Estimated by a model fitted to DFT

Compound, Space group, Case, Functional, Result
GaP, -, Al(Ga)–N(i), surrogate HSE06 hybrid DFT, E_b for Fermi energy at the conduction band edge (positive if bound) 0.39 eV
baddeleyite (ZrO2), -, B(Zr)–Be(Zr), surrogate HSE06 hybrid DFT, E_b for B(Zr)′ + Be(Zr)′′ ⇌ (B(Zr)-Be(Zr))′′′ (positive if bound) 0.21 eV
theta-Al2O3, C2/m, Be(Al)–Y(Al), surrogate HSE06 hybrid DFT, E_b for Be(Al)′ + Y(Al)× ⇌ (Be(Al)-Y(Al))′ (positive if bound) 0.24 eV
monoclinic HfO2, P21/c, Se(O)–V(O), ML-estimated HSE06 hybrid DFT, E_b for Se(O)× + V(O)′′ ⇌ (Se(O)-V(O))′′ (positive if bound) 0.96 eV
Ge, -, Ba(Ge)–F(i), ML-HSE06 hybrid DFT, E_b for Fermi energy at mid-gap (positive if bound) 1.17 eV
diamond cubic Si, Fd-3m, Zn on Si's site next to interstitial Fe, ML-estimated HSE06 hybrid DFT, E_b for Zn(Si)× + Fe(i)• ⇌ (Zn(Si)-Fe(i))• (positive if bound) 1.14 eV
CaF2, Fm-3m, N on F's site next to W on Ca's site, ML-estimated HSE06 hybrid DFT, E_b for N(F)′′ + W(Ca)× ⇌ (N(F)-W(Ca))′′ (positive if bound) 1.4 eV
molybdenite (MoS2), P63/mmc, Cl(S)–Ga(Mo), ML-HSE06 hybrid DFT, E_b for Cl(S)• + Ga(Mo)′ ⇌ (Cl(S)-Ga(Mo))× (positive if bound) 1.02 eV
GaN, -, Li(Ga)–V(Ga), surrogate HSE06 hybrid DFT, E_b for Li(Ga)′ + V(Ga)× ⇌ (Li(Ga)-V(Ga))′ (positive if bound) 1.17 eV
InP, -, As(In)–As(In), ML-estimated HSE06 hybrid DFT, E_b for Fermi energy at the conduction band edge (positive if bound) 0.36 eV
alpha-quartz SiO2, P3221, interstitial Fe next to interstitial K, ML-estimated HSE06 hybrid DFT, E_b for Fe(i)× + K(i)′ ⇌ (Fe(i)-K(i))′ (positive if bound) 0.83 eV
zircon-type HfSiO4, -, Sn(Hf)–Y(Hf), estimated HSE06 hybrid DFT, E_b for Sn(Hf)× + Y(Hf)× ⇌ (Sn(Hf)-Y(Hf))× (positive if bound) 0.16 eV